Crystal	Symmetry	Functional	m*_DOS,h [m_e]
C5H6Br2S5	#2	ML-r2SCAN+rVV10	5.6
Ca2CrRe2O12	#4	ML-DFT (r2SCAN)	14.7
Bi2GeO4	#130	ML-DFT (r2SCAN)	2.40
Li2CuSiO4	#31	ML-DFT (r2SCAN)	12.0
microcline (KAlSi3O8)	-	ML-DFT (r2SCAN)	10.4
Cs2NaMoF6	#225	ML-r2SCAN+U	22.3
CaTa4Tl4Cd3O20	#160	ML-DFT (r2SCAN)	6.3
Ag3CrO4Br	P4/nmm	ML-DFT (r2SCAN)	2.37
La2ZnMnO6	P21/c	ML-r2SCAN+U	2.66
MgMo2O7 (magnesium dimolybdate)	#145	ML-r2SCAN+rVV10	15.0
KCaGaF6	#150	ML-DFT (r2SCAN)	32.8
RbBeNiS2	#54	ML-r2SCAN+rVV10	6.2